- Cr7Ti4Se17 [P1]: ML-r²SCAN+D4 energy gain of the FM state over the most stable alternative spin configuration 5 meV per magnetic atom